{"formula": "Ni4CrSc2SiB2", "sg": "P4/mbm", "xc": "ML-r²SCAN", "μ_0M_s [T]": 0.007}